Surrogate-model predictions

compound & case & theory & charge-conserving binding energy for B_Hf(-1) + K_i(+1) → B_Hf–K_i(0) [eV] \\
\hline
polar orthorhombic HfO2 & complex of B in place of one Hf atom and a K atom at an interstitial site & surrogate HSE06 & 1.34 \\